ML estimates for possibly hypothetical materials (not calculations).

When Sc5AgGe4 (P4/mmm) is calculated with ML-r2SCAN meta-GGA, the Poisson ratio (ν) is 0.31.
When HfTi6Ga3C2 (R3m) is calculated with ML-r2SCAN meta-GGA, the Poisson ratio (ν) is 0.22.
When CsLiS6 (P-1) is calculated with ML-r²SCAN+rVV10, the Poisson ratio (ν) is 0.28.
We ran ML-r2SCAN meta-GGA on Ni4Ag2TiIn (R-3m) and found that its Poisson ratio (ν) is 0.38.
When Ba2O3 (R-3) is calculated with ML-r2SCAN meta-GGA, the Poisson ratio (ν) is 0.33.
When BaBiRhGa (R3m) is calculated with ML-r²SCAN+rVV10, the Poisson ratio (ν) is 0.34.
When GaPdAl (Pnma) is calculated with ML-r2SCAN meta-GGA, the Poisson ratio (ν) is 0.36.
We ran ML-r2SCAN meta-GGA on GdCo2In (Pmma) and found that its Poisson ratio (ν) is 0.29.
We ran ML-r2SCAN meta-GGA on NiCo2Zn5 (Fmmm) and found that its Poisson ratio (ν) is 0.32.
When Co4PdAl5 (P4/mmm) is calculated with ML-r2SCAN meta-GGA, the Poisson ratio (ν) is 0.25.
When C9H13N3O5 (P21) is calculated with ML-r2SCAN meta-GGA, the Poisson ratio (ν) is 0.30.
When ZnH10C8O12 (P-1) is calculated with ML-r²SCAN+U+rVV10, the Poisson ratio (ν) is 0.29.
When Lu4Si3O12 (Cmcm) is calculated with ML-r2SCAN meta-GGA, the Poisson ratio (ν) is 0.31.
We ran ML-r2SCAN meta-GGA on Nb3V9Ni8Ir2 (C2/m) and found that its Poisson ratio (ν) is 0.31.
We ran ML-r²SCAN+U on SeZn2O6 (P42/mnm) and found that its Poisson ratio (ν) is 0.33.
We ran ML-r²SCAN+U on Ca3LaZn4O12 (Pm) and found that its Poisson ratio (ν) is 0.33.
We ran ML-r²SCAN+rVV10 on C14H8Se2O6U (P-1) and found that its Poisson ratio (ν) is 0.30.
We ran ML-r2SCAN meta-GGA on La5Hf2O12 (C2/m) and found that its Poisson ratio (ν) is 0.33.
We ran ML-r2SCAN meta-GGA on SrCaB12 (Fm-3m) and found that its Poisson ratio (ν) is 0.20.
When Ag6TlSe (Cmcm) is calculated with ML-r²SCAN+rVV10, the Poisson ratio (ν) is 0.38.
When Ba3AlZnGa14Au4 (P-6) is calculated with ML-r2SCAN meta-GGA, the Poisson ratio (ν) is 0.33.
We ran ML-r2SCAN meta-GGA on LaCa3Ni (P42/m) and found that its Poisson ratio (ν) is 0.26.
When BaAuGe (C2/m) is calculated with ML-r2SCAN meta-GGA, the Poisson ratio (ν) is 0.30.
When SrHfPt (P4/nmm) is calculated with ML-r2SCAN meta-GGA, the Poisson ratio (ν) is 0.32.
We ran ML-r2SCAN meta-GGA on Ti4Ga5Cu (P4/mmm) and found that its Poisson ratio (ν) is 0.26.
When Ba2TiSe3Te (Immm) is calculated with ML-r²SCAN+rVV10, the Poisson ratio (ν) is 0.29.
When Zr3Pd2CuAl3 (P-62m) is calculated with ML-r2SCAN meta-GGA, the Poisson ratio (ν) is 0.32.
When CaScNi2 (P4/mmm) is calculated with ML-r2SCAN meta-GGA, the Poisson ratio (ν) is 0.29.
We ran ML-r2SCAN meta-GGA on Sb2Te5 (R-3m) and found that its Poisson ratio (ν) is 0.35.
When AuSiNS (P21) is calculated with ML-r2SCAN meta-GGA, the Poisson ratio (ν) is 0.27.
We ran ML-r2SCAN meta-GGA on BaMgSiS4 (P21/m) and found that its Poisson ratio (ν) is 0.29.
We ran ML-r²SCAN+U on Mg2Ti3O8 (C2/m) and found that its Poisson ratio (ν) is 0.33.